Rough figures, taken from calculations and perturbed at random

Task: estimate the approximate HSE06 result for Ge on Ga's site next to interstitial N in wurtzite GaN in P63mc.
Answer: (+/0) level relative to the valence band maximum 1.65 eV

Q: What does approximate HSE06 give for substitutional Ga on the Mg site paired with a Mg vacancy in B1 MgO?
A: The (2+/+) level relative to the valence band maximum is 0.08 eV.

Q: What does approximate HSE06 give for migration of the Li interstitial in zinc-blende BN (q = +1)?
A: The energy barrier for three-dimensional migration is 1.78 eV.

Task: estimate the approximate HSE06 result for substitutional N on the O site paired with substitutional Ti on the Hf site in polar orthorhombic HfO2 in #29.
Answer: (+/-) level's depth below the conduction band minimum 4.01 eV

Q: What does approximate HSE06 give for substitutional Ge on the Al site paired with substitutional Ge on the Al site in wurtzite AlN?
A: The Eb (positive if bound) for Ge_Al^- + Ge_Al^+ → (Ge_Al–Ge_Al)^0 is 0.53 eV.

Task: estimate the approximate HSE06 result for substitutional F on the O site paired with the O self-interstitial in monoclinic Ga2O3 (remark: the host may rearrange around F_O–O_i(+1); F_O–O_i(-1) has rearranged away from the named sites).
Answer: (+/-) level relative to the valence band maximum 2.48 eV

Task: estimate the approximate HSE06 result for substitutional N on the O site paired with substitutional Zn on the Al site in corundum (Al2O3) (remark: N_O–Zn_Al(+4) may not be converged; N_O(+4) may not be converged).
Answer: Eb (positive if bound) for Fermi energy at the valence band edge 1.87 eV

Task: estimate the approximate r2SCAN result for migration of the P interstitial in rhombohedral YOF (q = +5) (remark: r2SCAN's barrier changed by -0.77 eV from the smaller supercell to the larger, so it may not be converged in the cell's size; In r2SCAN another form that isn't compact lies up to 0.1 eV below the one that the barrier counts from; In r2SCAN the search met a form with two or more host atoms on other elements' sites, 4.0 eV under the path's top; The r2SCAN search in 96 sites also met a path whose top is at only about 1.8 eV; The lowest form's or the saddle's largest moves, in the smaller cell and then in HSE06, add up to over 0.8 Å, so HSE06's value is less sure).
Answer: migration energy in the (0 0 1) plane 2.42 eV

Task: estimate the approximate HSE06 result for Ge on Y's site next to interstitial H in cubic Y2O3 in Ia-3 (remark: some electrons of Ge_Y–H_i(-4) may be the host's own; some electrons of Ge_Y(-3) may be the host's own).
Answer: Eb (positive if bound) for Fermi energy at the conduction band edge -0.46 eV

Q: What does approximate HSE06 give for Mg on In's site next to a vacancy of In in bixbyite In2O3 in Ia-3 (remark: the host may rearrange around Mg_In–v_In(+1))?
A: The (+/0) level relative to the valence band maximum is 0.7 eV.

Task: estimate the approximate r2SCAN result for Sb migration by the interstitial mechanism in ZnTe in F-43m (zinc-blende, charge +1).
Answer: energy barrier for three-dimensional migration 0.78 eV

Task: estimate the approximate HSE06 result for substitutional N on the C site paired with an O interstitial in 4H-SiC.
Answer: Eb (positive if bound) for N_C^+ + O_i^2- → (N_C–O_i)^- 1.7 eV

Task: estimate the approximate HSE06 result for substitutional Cd on the In site paired with an In vacancy in zinc-blende InP in #216 (remark: Cd_In–v_In can rearrange into a lower defect; at or just beyond a band edge in HSE06).
Answer: (3-/4-) level relative to the valence band maximum 0.94 eV

Task: estimate the approximate HSE06 result for substitutional Cu on the Zn site paired with an O vacancy in B4 ZnO.
Answer: Eb (positive if bound) for Fermi energy at the conduction band edge 1.13 eV

Task: estimate the approximate HSE06 result for Pt on Si's site next to Se on Si's site in diamond cubic Si in Fd-3m.
Answer: Eb (positive if bound) for Pt_Si^0 + Se_Si^+ → (Pt_Si–Se_Si)^+ 1.47 eV

Q: What does approximate HSE06 give for substitutional Hf on the Zr site paired with the O self-interstitial in baddeleyite (ZrO2)?
A: The Eb (positive if bound) for Hf_Zr^0 + O_i^2+ → (Hf_Zr–O_i)^2+ is 0.04 eV.

Q: What does approximate HSE06 give for As on the B site paired with substitutional C on the As site in zinc-blende BAs (remark: As_B–C_As(+1) can rearrange into a lower defect; As_B–C_As can rearrange into a lower defect)?
A: The Eb (positive if bound) for As_B^2+ + C_As^- → (As_B–C_As)^+ is 1.84 eV.

Task: estimate the approximate HSE06 result for substitutional P on the Si site paired with substitutional Ti on the Hf site in zircon-type HfSiO4.
Answer: (+/0) level relative to the valence band maximum 3.4 eV

Q: What does approximate HSE06 give for substitutional N on the O site paired with substitutional S on the O site in alpha-quartz SiO2?
A: The (0/-) level relative to the valence band maximum is 3.53 eV.

Q: What does approximate HSE06 give for Ga on As's site next to N on As's site in zinc-blende GaAs in F-43m?
A: The Eb (positive if bound) for Fermi energy at mid-gap is 0 eV.

Task: estimate the approximate HSE06 result for substitutional Al on the Si site paired with substitutional P on the Si site in orthorhombic Si2N2O in #36.
Answer: (0/2-) level relative to the valence band maximum 4.98 eV

Task: estimate the approximate HSE06 result for substitutional N on the Se site paired with substitutional N on the Se site in 2H-WSe2.
Answer: Eb (positive if bound) for neutral pair from neutral constituents 0.13 eV

Q: What does approximate HSE06 give for substitutional N on the O site paired with substitutional Sc on the Hf site in monoclinic ordered Hf0.5Zr0.5O2 in #7 (an ordered alloy)?
A: The Eb (positive if bound) for N_O^2+ + Sc_Hf^- → (N_O–Sc_Hf)^+ is 0.72 eV.

Q: What does approximate r2SCAN give for migration of the Si interstitial in bulk 2H-MoS2 (q = +2)?
A: The migration energy in the (0 0 1) plane is 1.53 eV.